Machine-learning estimates, not calculations

polar orthorhombic HfO2 (Pca21, #29), nearest-neighbor Be_i–V_Hf pair | surrogate HSE06 (remark: shallow levels aren't counted) | (0/+1) defect level above the top of the valence band: 1.26 eV
4H-SiC, nearest-neighbor Mn_i–Sc_Si pair | surrogate HSE06 | binding energy E_b (neutral pair from neutral constituents, energy released on pairing): 2.68 eV